# A fitted model's guesses for real and hypothetical materials

Calculations on the barium vacancy in Ba2DyV3O11 (P2_1/c) with ML-DD-RSH-CAM (remark: further charges may be stable; 4f levels left out) yield a transition level above valence band (0/-1) of 2.25 eV.
With ML-DD-RSH-CAM, we obtain for titanium incorporated on the oxygen sublattice in magnesium zirconium trioxide (R-3) (remark: further charges may be stable) a transition level above valence band (0/-1) of 5.77 eV.